Surrogate-model predictions

compound, system, method, binding energy (positive if they attract) (N_O(-1) + Si_Sn(0) → N_O–Si_Sn(-1)) [eV]
romarchite (SnO), complex formed by a N-on-O substitution and a Si-on-Sn substitution, ML-DFT-HSE06, 0.01